{"compound": "1L-WSe2 in contact with Ag(100)", "method": "ML-r2SCAN+rVV10 with HSE06 band edges", "remark": "this method failed a lab check", "n-type SBH [eV]": 0.6}
{"compound": "1L-MoSe2 in contact with Y(0001)", "method": "ML-r2SCAN+rVV10 with HSE06 band edges", "remark": "this method failed a lab check", "n-type SBH [eV]": 0.7}
{"compound": "1L-WSe2 in contact with CoSi2(111)", "method": "ML-r2SCAN+rVV10 with HSE06 band edges", "remark": "this method failed a lab check", "n-type SBH [eV]": 1.5}
{"compound": "1L-WSSe (Se side down) in contact with Ti3C2Cl2", "method": "ML-r2SCAN+rVV10 with HSE06 band edges", "remark": "this method failed a lab check", "n-type SBH [eV]": 1.3}
{"compound": "1L-PtS2 in contact with As(0001)", "method": "ML-r2SCAN+rVV10 with HSE06 band edges", "remark": "this method failed a lab check", "n-type SBH [eV]": 0.4}
{"compound": "1L-α-In2Se3 (tetrahedral In down) in contact with Ti3C2Cl2", "method": "ML-r2SCAN+rVV10 with HSE06 band edges", "remark": "this method failed a lab check", "n-type SBH [eV]": 0.6}
{"compound": "monolayer WSe2 on Zn(0001)", "method": "ML-r2SCAN+rVV10 with HSE06 band edges", "remark": "this method failed a lab check", "n-type SBH [eV]": 0.7}
{"compound": "1L-ZrS3 in contact with Nb2CS2", "method": "ML-r2SCAN+rVV10 with HSE06 band edges", "remark": "this method failed a lab check", "n-type SBH [eV]": 1.0}
{"compound": "1L-α-In2Se3 (tetrahedral In down) in contact with Pd(100)", "method": "ML-r2SCAN+rVV10 with HSE06 band edges", "remark": "this method failed a lab check", "n-type SBH [eV]": 0.4}
{"compound": "1L-SnSe2 in contact with Bi(01-12)", "method": "ML-r2SCAN+rVV10 with HSE06 band edges", "remark": "this method failed a lab check", "n-type SBH [eV]": 0.1}
{"compound": "1L-h-BN in contact with Pd(100)", "method": "ML-r2SCAN+rVV10 with HSE06 band edges", "remark": "this method failed a lab check", "n-type SBH [eV]": 2.9}
{"compound": "monolayer Sb2Te3 on Pb(100)", "method": "ML-r2SCAN+rVV10 with HSE06 band edges", "remark": "this method failed a lab check", "n-type SBH [eV]": -0.2}
{"compound": "1L-phosphorene in contact with RuO2(110)", "method": "ML-r2SCAN+rVV10 with HSE06 band edges", "remark": "this method failed a lab check", "n-type SBH [eV]": 0.4}
{"compound": "1L-ZrSe3 in contact with TiS2", "method": "ML-r2SCAN+rVV10 with HSE06 band edges", "remark": "this method failed a lab check", "n-type SBH [eV]": 1.0}
{"compound": "monolayer WSi2N4 on TaS2", "method": "ML-r2SCAN+rVV10 with HSE06 band edges", "remark": "this method failed a lab check", "n-type SBH [eV]": 2.4}
{"compound": "1L-WSi2N4 in contact with Ta(100)", "method": "ML-r2SCAN+rVV10 with HSE06 band edges", "remark": "this method failed a lab check", "n-type SBH [eV]": 0.2}